Machine-learning estimates, not calculations

Formula; Theory; Remark; Ideal work of separation (W_sep) [J m-2]
TaSi2 (10-10) grown on NbIr3 (100); ML-estimated r2SCAN+rVV10; -; 5.05
V2GaC (0001) grown on SiO2 (101) [I-42d]; ML-estimated r2SCAN+rVV10; this method failed a lab check: work of separation; 3.07
RuO2 (101) grown on NaMgAs (101); ML-estimated r2SCAN+rVV10; this method failed a lab check: work of separation; 1.16
P6422 TaSi2(0001) on R-3 CaSnO3(0001); ML-estimated r2SCAN+rVV10; this method failed a lab check: work of separation; 0.76
Si (111) grown on Ca2GeO4 (100); ML-estimated r2SCAN+rVV10; -; 1.07
LaMg3 (111) grown on MgB9N (0001); ML-estimated r2SCAN+rVV10; this method failed a lab check: work of separation; 2.52
ZrC (100) grown on MnAl (001); ML-estimated r2SCAN+rVV10; -; 2.95
MoB2 (10-14) grown on BaAg5 (0001); ML-estimated r2SCAN+rVV10; -; 2.2
TiRu (111) grown on MoSe2 (0001); ML-estimated r2SCAN+rVV10; this method failed a lab check: work of separation; 1.54
SrGa4 (101) grown on Ca2ZnN2 (001); ML-estimated r2SCAN+rVV10; this method failed a lab check: work of separation; 1.2
Pnma PtSi(101) on I4/m Ga2Te5(101); ML-estimated r2SCAN+rVV10; this method failed a lab check: work of separation; 1.24
Ta2B (101) grown on Zr3Te (100); ML-estimated r2SCAN+rVV10; -; 3.82
FeRh (110) grown on TiRu (111); ML-estimated r2SCAN+rVV10; -; 4.12
Zr3Te (101) grown on TaIrTe4 (001); ML-estimated r2SCAN+rVV10; -; 1.24
Pnnm RuSb2(101) on P42/mmc PtS(001); ML-estimated r2SCAN+rVV10; -; 1.52
NiB (111) grown on MnSb (10-10); ML-estimated r2SCAN+rVV10; -; 1.91